an ML model of a learned potential predicts that glassy Si0.96La0.04O1.697N0.189 has a density of 2.5 g/cm³.

an ML model of a learned potential predicts that amorphous Si22Ga12Ge6Se60 has a density of 3.7 g/cm³.

an ML model of a learned potential gives glassy As29Sb15Si9Te47 a density of 5.3 g/cm³.

an ML model of a learned potential gives glassy As27Ga15Se58 a density of 4.4 g/cm³.

an ML model of a learned potential gives glassy Ge13Ga14Se59Te14 a density of 4.5 g/cm³.

an ML model of a learned potential predicts that glassy Ge16Sb7Te58Se19 has a density of 5.2 g/cm³.

an ML model of a learned potential predicts that glassy Ge39Te51Se10 has a density of 5.2 g/cm³.

an ML model of a learned potential predicts that glassy Ta27S73 has a density of 4.5 g/cm³.

an ML model of a learned potential gives glassy As29S71 a density of 2.7 g/cm³.

an ML model of a learned potential gives glassy 63.3SiO2–22.2Al2O3–10.1TiO2–4.4La2O3 (mol%) a density of 2.7 g/cm³.

an ML model of a learned potential gives glassy S38Si8Sb11Se43 a density of 3.4 g/cm³.

an ML model of a learned potential predicts that glassy As53Ga9Se38 has a density of 4.5 g/cm³.